Estimates for ideal, clean interfaces

| compound | functional | remark | work of separation [J/m2] |
|---|---|---|---|
| Cmcm ScGe(010) on P4/mmm FePt(101) | surrogate r2SCAN+rVV10 | - | 2.7 |
| Fm-3m Co(111) on Fm-3m InTe(111) | surrogate r2SCAN+rVV10 | - | 1.8 |
| hafnium nitride (100) on ruthenium dioxide (110) | surrogate r2SCAN+rVV10 | - | 4.1 |
| Nb₄N₅(001) on tin telluride (100) | surrogate r2SCAN+rVV10 | this method failed a lab check: work of separation | 0.9 |